Surrogate-model predictions for real and hypothetical materials

Calculations on HfN2Sc [P4/mmm, No. 123] with ML-PBEsol yield a resistivity at 300 K of 8.4 μΩ cm.
With ML-r2SCAN+rVV10 with HSE06 band edges, we obtain for a F substitutional on Te in ordered CdTe0.5Se0.5 [P-4m2, No. 115] (in the growth that favours it most) (remark: further charges may be stable) a formation energy with Fermi level in mid gap of 0.89 eV.
Calculations on melt-quenched amorphous Li0.83Al0.17O0.463N0.138 with ML-r2SCAN+rVV10 (remark: a learned potential made the glass) yield a density of 2.47 g/cm³.
Calculations on a film of cubic NaBr(100) on tetragonal CuInSe2(110) with ML-r2SCAN+rVV10 with HSE06 band edges yield a valence offset (film less substrate) of -2.29 eV.
Calculations on the (111) surface of In2Ti2O7 [C2/m] with ML-RPBE yield an adsorption energy of H by RPBE of 0.08 eV.
Calculations on K2LaN4Np [P2/m, No. 10] with ML-r2SCAN+rVV10 yield a formation energy of -1.00 eV/atom.
With ML-HSE06, we obtain for a Br substitutional on Se in As2S2Se [P21/c, No. 14] (remark: further charges may be stable) a transition level above valence band (+1/0) of 1.35 eV.
With ML-HSE06, we obtain for NbNiSc [I4mm] an estimated band gap of 0.00 eV.
With ML-r2SCAN+rVV10, we obtain for Sr4AsSbCl2 [P2/m] a formation energy of -1.94 eV/atom.
With ML-r²SCAN, we obtain for a (100)-oriented In2Se3Zn surface [C2/m, No. 12] an ionization potential of 5.63 eV.
Calculations on Ir2P in contact with ZnO(0001) with ML-r2SCAN with HSE06 band edges (remark: this method failed a lab check) yield an electron barrier of -0.43 eV.
Calculations on AgAl2CuS4 [I-42m, No. 121] with ML-r2SCAN+rVV10 yield a mean lattice thermal conductivity with one isotope of each element at 300 K by the Boltzmann equation in r2SCAN of 3.3 W/(m K).
With ML-r²SCAN, we obtain for the dilute limit of Y doping in Au a heat of solution from its element of -2.72 eV.
Calculations on YRh on Si(110), with segregated P with ML-r²SCAN yield an interface energy of -0.41 J/m².
With ML-r2SCAN+rVV10 with HSE06 band edges, we obtain for 1L ZrS3/Os(0001) (remark: this method failed a lab check) an electron barrier of 0.14 eV.
Calculations on a (101)-oriented Cr5Ir6V surface [Immm, No. 71] with ML-r²SCAN yield a surface energy of 2.73 J/m2.
Calculations on the (001) surface of BiGaSe3 [Pnma] with ML-r²SCAN yield an ionization potential of 5.86 eV.
With ML-r²SCAN, we obtain for melt-quenched amorphous Si0.92Ba0.08O0.695N0.816 (remark: a learned potential made the glass) a static dielectric constant of 7.41.
Calculations on a (11-22)-oriented CuPb3Ta5 surface [P63/mcm, No. 193] with ML-r2SCAN+rVV10 yield a surface energy of 1.66 J/m2.
With ML-r2SCAN+rVV10 with HSE06 band edges, we obtain for a film of Au(001) on ZnF2(100) (rutile structure) an electron barrier of 1.15 eV.
With an ML model of a dielectric-dependent hybrid + spin-orbit coupling, we obtain for β-AlGaO3/β-Al0.75Ga1.25O3 on β-Al1.25Ga0.75O3(001) (remark: this method failed a lab check) a hole barrier from the first layer into the second of -0.06 eV.
Calculations on Rb2LiBiBr6 [Fm-3m] with ML-r2SCAN+rVV10 yield a shear modulus of 11.1 GPa.
Calculations on Pbam Ti9Se2(010) on Fd-3m C(100) with ML-r2SCAN+rVV10 (remark: this method failed a lab check) yield a work of separation of 3.90 J/m².
Calculations on TiP3N6 [C2/c] with ML-r2SCAN+rVV10 yield a hole mass of 7.3 m_e.
Calculations on Fr6In3Pd3ScSe12 [P-1, No. 2] with ML-r²SCAN yield an electronic permittivity by r2SCAN of 5.46.
Calculations on melt-quenched amorphous (SnO2)0.77(ZnO)0.15(GeO2)0.08 with ML-r2SCAN+rVV10 (remark: a learned potential made the glass) yield a formation energy of -1.71 eV/atom.
With ML-r²SCAN, we obtain for melt-quenched amorphous Al0.73Si0.2B0.07O0.734N0.577 (remark: a learned potential made the glass) a static dielectric constant of 8.7.
Calculations on a film of tetragonal SnO(001) on hexagonal MoSe2(0001), coincidence cell 2 with ML-r2SCAN+rVV10 with HSE06 band edges yield a valence offset (film less substrate) of 0.79 eV.
With ML-r2SCAN+rVV10, we obtain for melt-quenched amorphous (Bi2O3)0.533(Al2O3)0.336(WO3)0.131 (remark: a learned potential made the glass) a Young's modulus of 61 GPa.
With ML-r2SCAN+rVV10 with HSE06 band edges, we obtain for 1L Sb2Te3/TaSe2 (remark: this method failed a lab check) an electron barrier of 0.56 eV.
With ML-r2SCAN+rVV10 on a learned potential's paths, we obtain for Ru_i diffusion in AlRuS2Sb [Pca21, No. 29] (ion charge: 1, path: the easiest) a migration barrier of 1.24 eV.
Calculations on a (107)-oriented Os8Sc3Sn2Ta3 surface [I4/mmm, No. 139] with ML-r2SCAN+rVV10 yield a work function of 4.49 eV.